Estimates, from a fitted model

As for Pb0.25Sn0.75Br2, its ML-estimated ionization energy is 6.62 eV.